Estimates for ideal, clean interfaces

ML-estimated r2SCAN+rVV10 predicts that TbZn(111) on top of Ag(100) has an ideal work of separation of 2.26 J/m^2.

ML-estimated r2SCAN+rVV10 gives P4/mmm MnAl(001) on Fm-3m Rb2Se(111) (remark: this method failed a lab check: work of separation) an ideal work of separation of 0.27 J/m^2.

ML-estimated r2SCAN+rVV10 gives Ni(111) on top of InGaAs<sub>2</sub>(100) [zincblende (110)] (remark: this method failed a lab check: work of separation) an ideal work of separation of 2.2 J/m^2.

ML-estimated r2SCAN+rVV10 gives TlInS<sub>2</sub>(0001) on top of SrUO<sub>4</sub>(01-12) an ideal work of separation of 0.3 J/m^2.

ML-estimated r2SCAN+rVV10 predicts that F-43m InAs(100) on F-43m InP(100) has an ideal work of separation of 3.24 J/m^2.

ML-estimated r2SCAN+rVV10 predicts that W<sub>2</sub>B(211) on top of Pd<sub>3</sub>Te<sub>2</sub>(010) has an ideal work of separation of 3.33 J/m^2.

ML-estimated r2SCAN+rVV10 predicts that AlTi<sub>4</sub>N<sub>3</sub>(0001) on top of Hf<sub>5</sub>Ge<sub>3</sub>(0001) has an ideal work of separation of 4.1 J/m^2.

ML-estimated r2SCAN+rVV10 gives C2/m CoGe(001) on Fm-3m LuS(100) an ideal work of separation of 2.83 J/m^2.